* SiO2–La2O3–MgO glass (80.9 mol% SiO2, 12.4 mol% La2O3, 6.7 mol% MgO): ML-r²SCAN (remark: a learned potential made the glass) E_form -3.10 eV/atom